Rough figures, taken from calculations and perturbed at random.

Applied to a Sc substitutional on Ce in ceria (CeO₂) (Fm-3m) (remark: the host may rearrange around Sc_Ce(+1); the host may rearrange around Sc_Ce(+2)), approximate HSE06 gives the E_c − ε(2+/+) as about 2.74 eV.
What does approximate PBE0 give for the E_c − ε(−/2−) of the O vacancy in cubic Y₂O₃ (Ia-3) (remark: at or just beyond a band edge in HSE06)? about 0.3 eV.
Question: For a N substitutional on O complexed with a N substitutional on O in beta-Ga₂O₃ (C2/m), what is the E_c − ε(0/2−) in approximate HSE06? Answer: 0.11 eV.
Next is a Hf substitutional on Ge complexed with the Ge vacancy in quartz-type GeO₂, where approximate HSE06 puts the E_c − ε(0/−) at 2.40 eV.
In the case of a C substitutional on O complexed with a C substitutional on O in polar orthorhombic HfO₂ (Pca2₁) (remark: the host may rearrange around C_O–C_O(+8); C_O–C_O(+8) may not be converged; the host may rearrange around C_O–C_O(+6); C_O–C_O(+6) may not be converged; a level of C_O–C_O may be missing), the E_c − ε(8+/6+) from approximate HSE06 is about 4.92 eV.
Note that the approximate HSE06 E_c − ε(2+/0) for an O substitutional on N complexed with an O substitutional on N in gallium nitride GaN is about 0.18 eV.
With exchange and correlation described by approximate HSE06, the E_c − ε(+/0) for Sn at a substitutional site complexed with Te at a substitutional site in Si is about 0.53 eV.
According to approximate HSE06, the E_c − ε(0/−) for C on Al's site in α-Al2O3 (R-3c) equals about 3.45 eV.
Result for a Ba substitutional on Hf complexed with a S substitutional on O in monoclinic HfO₂, approximate HSE06 level, E_c − ε(0/2−): 2.23 eV.
The E_c − ε(2+/+) for an aluminum–oxygen divacancy in alpha-Al₂O₃ (remark: the host may rearrange around v_Al–v_O(+2)), according to approximate HSE06, is 7.23 eV.
